Estimates, from a fitted model

Table. ML-estimated bulk modulus K [GPa].
Zn₃Dy₄Ca₃Si₆S₂₄ 56
CrLa₆O₁₂ 120
HfCZr 152
Au₂BeC₄N₄ 18.0
Ca3AgO2S2 70
Nd₂Cr₃O₁₂ 58
Ir₃CuSn₄Sr₂ 96
Fe₂BiO₅ 101
Pm3̄m TiPt₃B₀.₂₂₄Si₀.₀₉₆ 247
Be(BrO3)3 19.8
Zn3SiC 108
LaMn₀.₈₈Ga₀.₁₂O₃ 140
Ru₃In₇ 108
ZnSrGe₂O₆ 97
Ti₀.₂₃V₀.₇₇ 145
B₂Mo₂Os 338
FeScSi 128
Ho₂SrCO₅ 122
Tl₂AsPd₆ 123
EuBSe0.6S2.4O12 41.5
Si0.9Ge0.1C 216
FeP₃ 144
Se2GeO4 36.5
PbMgSe₃ 46.0
CeIrIn₄.₅Ag₀.₅ 84
Nb0.54Mo0.46 214
MgAg2C4N4 25.0
SmAgS₂ 65
Os₂Ba₂O₇ 104
Be₄Si₂O₇.₆₅S₁.₃₅H₂ 78
Na₂NiC₂O₆ 67
Ir₂MnO₄ 203